Machine-learning estimates, not calculations

At the estimated HSE06 level, Mg on Zr's site next to Re on Zr's site in monoclinic ZrO2 in P21/c shows a pair binding energy (energy cost of separating the pair) for neutral defects of 4.76 eV. According to ML-HSE06, a vacancy of Ca next to interstitial Co in CaF2 in Fm-3m has a pair binding energy (energy cost of separating the pair) for V_Ca[2-] + Co_i[1+] -> (V_Ca-Co_i)[1-] of 1.84 eV. At the surrogate HSE06 level, the Ta–H complex (Ta_Zn–H_i) in zinc(II) selenide shows a pair binding energy (energy cost of separating the pair) for Ta_Zn[1+] + H_i[1+] -> (Ta_Zn-H_i)[2+] of -0.21 eV. According to ML-estimated HSE06, the Al–Fe complex (Al_C–Fe_i) in carbon in Fd-3m has a pair binding energy (energy cost of separating the pair) for neutral defects of 4.58 eV. At the ML-estimated HSE06 level, the Al–O complex (Al_Ga–O_As) in gallium(III) arsenide shows a pair binding energy (energy cost of separating the pair) for neutral defects of 0.45 eV. According to surrogate HSE06, the Be–Sn complex (Be_Ge–Sn_Ge) in rutile germanium oxide has a pair binding energy (energy cost of separating the pair) for Be_Ge[0] + Sn_Ge[0] -> (Be_Ge-Sn_Ge)[0] of 0.29 eV. According to estimated HSE06, the Ru–Be complex (Ru_Si–Be_i) in elemental silicon (remark: shallow levels aren't counted) has an E(1+/0) - E_VBM of 0.72 eV. According to estimated r²SCAN, interstitial Pt diffusion in zirconium orthosilicate in I4_1/amd (zircon-type, 1+ charge state) has a migration barrier of 0.69 eV. At the ML-estimated HSE06 level, the Sb–Si complex (Sb_Zr–Si_Hf) in hafnium zirconate in Pc (chemically ordered alloy) shows a pair binding energy (energy cost of separating the pair) for Sb_Zr[1+] + Si_Hf[1+] -> (Sb_Zr-Si_Hf)[2+] of 0.16 eV. At the surrogate HSE06 level, the Be–vacancy complex (Be_Al–V_O) in corundum (aluminium oxide) (remark: shallow levels aren't counted) shows an E(2+/1+) - E_VBM of 0.41 eV. According to ML-HSE06, the Mg–Si complex (Mg_B–Si_As) in cubic boron monoarsenide in F-43m has a pair binding energy (energy cost of separating the pair) for E_F at midgap of -0.84 eV. At the surrogate HSE06 level, the B–C complex (B_Hf–C_O) in hafnium dioxide in Pca2_1 (remark: shallow levels aren't counted) shows an E(5+/3+) - E_VBM of 2.37 eV. According to ML-estimated HSE06, the In–H complex (In_B–H_i) in c-boron nitride (remark: shallow levels aren't counted) has an E(1+/1-) - E_VBM of 4.02 eV. According to ML-r²SCAN, vacancy-assisted diffusion of substitutional Ta on C sites in carborundum in P6_3mc (4H, neutral charge state) has a migration barrier of 4.91 eV. At the ML-predicted HSE06 level, the As–Ca complex (As_La–Ca_La) in hexagonal lanthanum(III) oxide in P-3m1 shows a pair binding energy (energy cost of separating the pair) for neutral defects of 1.75 eV. At the ML-estimated HSE06 level, the Ca–Sn complex (Ca_Si–Sn_Si) in alpha-quartz silicon dioxide in P3_221 (remark: shallow levels aren't counted) shows an E(0/1-) - E_VBM of 2.84 eV. According to ML-predicted HSE06, Li on Sn's site next to Mn on Sn's site in rutile SnO2 in P42/mnm has a pair binding energy (energy cost of separating the pair) for Li_Sn[3-] + Mn_Sn[0] -> (Li_Sn-Mn_Sn)[3-] of 0.37 eV. At the ML-predicted r²SCAN level, interstitial Ta diffusion in cadmium(II) telluride (5+ charge state) shows a migration barrier of 1.62 eV. According to ML-r²SCAN, interstitial Zr diffusion in titania in I4_1/amd (anatase, 2+ charge state) has a migration barrier of 1.25 eV. At the ML-HSE06 level, Na on W's site next to Te on Se's site in 2H-WSe2 in P63/mmc (remark: shallow levels aren't counted) shows an E_CBM - E(1-/2-) of 0.54 eV. At the ML-estimated HSE06 level, the Fe–Co complex (Fe_Zn–Co_i) in zinc-blende ZnS (remark: shallow levels aren't counted) shows an E(2+/1+) - E_VBM of 0.62 eV. At the surrogate HSE06 level, the Si–O complex (Si_Ga–O_i) in gallium(III) nitride (remark: shallow levels aren't counted) shows an E(1+/1-) - E_VBM of 2.28 eV. At the surrogate HSE06 level, the Ga–I complex (Ga_Ce–I_O) in ceria (cerium(IV) oxide) in Fm-3m shows a pair binding energy (energy cost of separating the pair) for Ga_Ce[1-] + I_O[1+] -> (Ga_Ce-I_O)[0] of 1.81 eV. At the ML-estimated r²SCAN level, Pt migration by the interstitial mechanism in GaP in F-43m (zinc-blende, charge +2) shows a migration barrier of 1.04 eV.